Formula  Functional  Remark  Predicted bandgap energy with band tails included [eV]
a-Ta-Si-O (cation ratio Ta:Si = 55:45)  ML-hybrid DFT (HSE06)  a learned potential made the glass  5.01